Estimates, from a fitted model

# ML-estimated energy gap [eV]; ML-estimated highest optical mode frequency [cm⁻¹]; ML-estimated thermal conductivity [W/mK]; ML-estimated fusion temperature [K]; ML-estimated shear modulus G [GPa]
copper nickel molybdenum oxide (Cu₂NiMoO₆) | 2.0 887 2.23 1299 35.3
Gd0.3Sc1.7Se3 (Cmcm) | 1.1 279 1.46 1718 35.2
potassium sodium ytterbium sulfide (K₀.₁Na₀.₉YbS₂) | 2.7 280 2.33 1634 28.1
Cs₆TlSeI₄Cl | 3.5 133 0.363 863 6.4
Li₀.₉₈Cs₀.₀₂DyMo₂O₈ | 3.8 937 2.76 1401 32.5
NaPrYSc₃Se₈ | 1.4 280 1.15 1600 28.8
OTe | 2.2 530 4.32 919 24.0
Sb₂Ir₀.₄Os₀.₆ | 0.22 235 6.1 1540 74
cadmium tin oxide (CdSnO₂) (No. 122) | 1.9 549 2.93 1123 22.3
Ba2Sr2Sb2O | 1.0 258 0.88 1622 24.4
rubidium rhenium bromide (Rb₂ReBr₆) | 2.0 238 0.65 874 7.1
InGeSb₃Te₇ | 0.47 170 0.52 779 17.9
KMgB₅O₉ (No. 14) | 5.8 1537 3.59 1172 35.2
Na(GeSe₂)₂ | 2.1 297 1.16 772 10.3
Cd₀.₇₅In₂S₄Zn₀.₂₅ | 2.4 349 2.64 1352 24.7
Na₀.₉₅Rb₀.₀₅H₂N₃O₉ | 4.4 2274 1.50 428 9.7
nickel indium chloride (NiInCl₄) | 2.9 357 1.48 685 9.3
Y₀.₉₉Pb₀.₀₁AsO₄ | 5.7 883 10.6 1920 59
zinc indium sulfide (Zn₀.₉₄In₀.₀₆S) | 3.4 335 7.8 1748 31.1
rubidium sodium yttrium iodide (Rb₂NaYI₆) (No. 14) | 3.6 175 0.487 867 6.3
ErVO1.2S2.8 | 1.4 719 1.92 1380 28.0
lanthanum rhodium sulfide (La₄RhS₇) | 1.5 352 1.11 1773 33.4
HfW₀.₉₅Te₀.₀₅O₅ (No. 15) | 3.6 992 2.95 1779 64
La3Nd5O12 | 4.9 527 2.04 2396 51